Surrogate-model predictions for real and hypothetical materials.

## scheelite gadolinium niobate, temperature: 300 K
ML-DFT-r2SCAN results
lattice thermal conductivity in 100 nm grains: 3.1 W/(m K)

## Zn2SnS4 [I-4], at 300 K
ML-r²SCAN+rVV10 results
lattice thermal conductivity in 100 nm grains: 4 W/(m K)

## Hg$_2$CdS$_3$ [Cc], temperature: 300 K
ML-DFT-r2SCAN results
lattice thermal conductivity in 100 nm grains: 0.5 W/(m K)

## ThSr$_2$H$_8$ [Immm], temperature: 300 K
ML-DFT-r2SCAN results
lattice thermal conductivity in 100 nm grains: 6 W/(m K)

## NiY$_2$Ca$_{25}$S$_{25}$O$_2$ [Pc], temperature: 300 K
ML-DFT-r2SCAN results
lattice thermal conductivity in 100 nm grains: 2.7 W/(m K)

## Mg2In2Se2S3 [P-3m1], at 300 K
ML-r²SCAN+rVV10 results
lattice thermal conductivity in 100 nm grains: 3.2 W/(m K)

## Sr4CrRuO8 [Pbcm], at 300 K
ML-DFT-r2SCAN results
lattice thermal conductivity in 100 nm grains: 2.9 W/(m K)

## LiRaSb [P63/mmc], at 300 K
ML-r²SCAN+rVV10 results
lattice thermal conductivity in 100 nm grains: 2.3 W/(m K)